Estimates, from a fitted model

# ML-estimated fundamental band gap [eV]; ML-estimated melting point [kelvins]; ML-estimated Debye temperature Θ_D [K]
Dy2Pb2O7: 2.79 1845 374
Li₀.₂Ag₀.₈NaO₂: 1.65 947 340
Mg₃TeO₆: 4.56 2104 615
Cd2SiS4: 3.09 1324 248
Ag₃Al₃GeSe₈: 2.17 1123 207
FeSi₄As₄: 0.91 1188 443
NaTa₀.₃Nb₁.₇PS₁₀: 1.70 963 228
Lu2Cu3As4O16: 2.97 1491 384
Na₂SnBr₆O₁₈: 4.61 586 243
Ga₂Ca₀.₀₂Sn₀.₉₈GeS₆: 2.15 1029 243
K2Zn3O4: 3.38 1442 371
Zn₂NCl₀.₁Br₀.₉: 3.18 1297 289
VNa2I3O11: 2.58 735 269
Na₃SI: 3.24 1109 243
C2/c KAlSe2: 3.46 1094 185
La₂SbNiO₆: 2.81 2044 409